{"formula": "Pt2RaS4", "sg": "No. 11", "xc": "ML-DFT-r2SCAN", "energy of formation [eV/atom]": -1.04}
{"formula": "Sn16Cd7PtIn8P32 (110)", "sg": "No. 81", "xc": "ML-DFT-r2SCAN", "surface energy [J/m2]": 0.72}
{"formula": "Nb2FeMg3O9", "sg": "No. 2", "xc": "ML-r2SCAN+U", "hole mass [m_e]": 31.2}
{"formula": "CuZrScSi2", "sg": "No. 119", "xc": "ML-DFT-r2SCAN", "shear modulus [GPa]": 79}